Compound & Symmetry & System & Theory & Remark & Result \\
\hline
LaIrAs & I41md & - & ML-DFT-r2SCAN & - & estimated electronic band gap 0.00 eV \\
Zr$_{3}$Be$_{3}$In$_{3}$Te$_{2}$Ir$_{3}$Ru & F$\bar{4}$3m & Ge$_\text{In}$ center & ML-r²SCAN with HSE06 band edges & further charges may be stable & charge-state transition level (+/0) referenced to the VBM 1.06 eV \\
(01$\bar{1}$2) YInNi$_{3}$S$_{2}$ surface & R$\bar{3}$m & - & ML-RPBE & - & RPBE ΔE$_{ads}$(*O) -0.27 eV \\
amorphous Si82Hf14K4 oxide & - & - & ML-r²SCAN+rVV10 & a learned potential made the glass & Young's modulus (Y) 65 GPa \\
amorphous W65Ni35 & - & - & ML-DFT-r2SCAN & a learned potential made the glass & mass per unit volume 16.29 g/cc \\
GeSe(100) [Pnma]/SrTa$_{2}$O$_{6}$(100) [Pnma] & - & - & ML-r²SCAN+rVV10 & this method failed a lab check & ideal work of separation (W$_{sep}$) 0.44 J m-2 \\
C$_{3}$H$_{6}$N$_{14}$S$_{2}$ & P$\bar{1}$ & - & ML-r²SCAN+rVV10 & - & electron effective mass 9.4 m₀ \\
(11$\bar{2}$0) GaNbHfC surface & P6$_{3}$mc & - & ML-DFT-r2SCAN & - & surface energy γ 2.32 J m-2 \\